Learned estimates of DFT results for known or invented materials (not first-principles results):

Formula, Space group, Functional, Predicted band gap including spin-orbit coupling [eV]
SnAuSe₄, "C2/m, monoclinic", ML-r2SCAN+rVV10, 0.0
Pd₂La₃O, "Pnma, orthorhombic", ML-hybrid DFT (HSE06), 0.0